Estimates for ideal, clean interfaces

ML-estimated r2SCAN+rVV10 run on WC-type ZrTe(10-11) deposited on hexagonal Dy(10-10) finished: W_sep = 2.1 J/m2
ML-estimated r2SCAN+rVV10 run on R-3m SrSn2As2(0001) on Pm-3m Ni3Ge(100) finished: W_sep = 2.3 J/m2
ML-estimated r2SCAN+rVV10 run on hexagonal Y5Ge3(10-10) deposited on NaCl-type InTe(100) finished: W_sep = 1.8 J/m2
ML-estimated r2SCAN+rVV10 run on cubic La(110) deposited on hexagonal BaAg5(0001) finished: W_sep = 2.1 J/m2
ML-estimated r2SCAN+rVV10 run on cubic YSe(100) deposited on tetragonal Ba2CaWO6(110) (remark: this method failed a lab check: work of separation) finished: W_sep = 1.6 J/m2
ML-estimated r2SCAN+rVV10 run on tetragonal NbRu(101) deposited on cubic CoSi(100) finished: W_sep = 4.3 J/m2
ML-estimated r2SCAN+rVV10 run on cubic ZrC(100) deposited on orthorhombic CaTi2O4(021) finished: W_sep = 2.5 J/m2
ML-estimated r2SCAN+rVV10 run on tetragonal FePt(100) deposited on hexagonal MnAs(10-10) finished: W_sep = 3.1 J/m2
ML-estimated r2SCAN+rVV10 run on hexagonal Ru(0001) deposited on L12 NbRh3(111) finished: W_sep = 5.8 J/m2
ML-estimated r2SCAN+rVV10 run on Pm-3m PrCd(110) on Cmcm YSi(010) finished: W_sep = 1.6 J/m2
ML-estimated r2SCAN+rVV10 run on I23 Bi12GeO20(110) on P42/nmc ZrO2(100) finished: W_sep = 1.4 J/m2
ML-estimated r2SCAN+rVV10 run on body-centered cubic Li(110) deposited on orthorhombic SrCaSi(100) (remark: this method failed a lab check: work of separation) finished: W_sep = 0.9 J/m2
ML-estimated r2SCAN+rVV10 run on cubic YZn(111) deposited on NaCl-type HgPo(100) finished: W_sep = 2.8 J/m2
ML-estimated r2SCAN+rVV10 run on monoclinic MgV2O6(001) deposited on orthorhombic RbO(001) finished: W_sep = 0.3 J/m2
ML-estimated r2SCAN+rVV10 run on hexagonal Zn(0001) deposited on rhombohedral Ni3C(10-14) finished: W_sep = 3.7 J/m2
ML-estimated r2SCAN+rVV10 run on Fd-3m HfW2(111) on Fddd RuGa2(001) (remark: this method failed a lab check: work of separation) finished: W_sep = 4.4 J/m2
ML-estimated r2SCAN+rVV10 run on P4/mmm NbRu(111) on P63/mmc Dy(10-10) finished: W_sep = 3.8 J/m2
ML-estimated r2SCAN+rVV10 run on tetragonal Ta2Ni(110) deposited on tetragonal TeO2(101) (remark: this method failed a lab check: work of separation) finished: W_sep = 4.9 J/m2
ML-estimated r2SCAN+rVV10 run on cubic Pd13Te3(100) deposited on cubic ZrRu(100) finished: W_sep = 5.1 J/m2
ML-estimated r2SCAN+rVV10 run on Cd(0001) on TiSi-ended Ti5Si3(10−11) (Mn5Si3 structure) (remark: this method has passed no lab check, and failed one on pairs that react) finished: W_sep = 2 J/m2
ML-estimated r2SCAN+rVV10 run on sillenite-type Bi12GeO20(100) deposited on tetragonal RbAlF4(001) finished: W_sep = 0.3 J/m2
ML-estimated r2SCAN+rVV10 run on hexagonal Hf2S(0001) deposited on H-phase Ti2AlN(0001) finished: W_sep = 4 J/m2
ML-estimated r2SCAN+rVV10 run on cubic SnTe(100) deposited on SiO2(110) (I-42d) finished: W_sep = 0.8 J/m2
ML-estimated r2SCAN+rVV10 run on rhombohedral B(01-12) deposited on rhombohedral Al2O3(01-12) finished: W_sep = 2.7 J/m2
ML-estimated r2SCAN+rVV10 run on hexagonal Tc(10-10) deposited on tetragonal Ta2Ni(110) finished: W_sep = 5.9 J/m2
ML-estimated r2SCAN+rVV10 run on trigonal SiTe2(0001) deposited on face-centered cubic Rh(111) finished: W_sep = 2.2 J/m2
ML-estimated r2SCAN+rVV10 run on P63/mmc Dy(10-10) on P63mc Ru7B3(10-10) finished: W_sep = 4.4 J/m2
ML-estimated r2SCAN+rVV10 run on body-centered cubic Nb(100) deposited on tetragonal Ta4N5(001) finished: W_sep = 3.6 J/m2
ML-estimated r2SCAN+rVV10 run on tetragonal InBi(102) deposited on monoclinic ScAl3N4(010) [wurtzite (11-20)] (remark: this method failed a lab check: work of separation) finished: W_sep = 0.8 J/m2
ML-estimated r2SCAN+rVV10 run on trigonal SrMg2As2(0001) deposited on cubic Ge(111) finished: W_sep = 1.1 J/m2
ML-estimated r2SCAN+rVV10 run on V(110)–B-terminated MgB2(0001) interface (remark: this method has passed no lab check, and failed one on pairs that react) finished: W_sep = 7 J/m2
ML-estimated r2SCAN+rVV10 run on P63/mmc La(0001) on P-6m2 LiPd(0001) finished: W_sep = 3.3 J/m2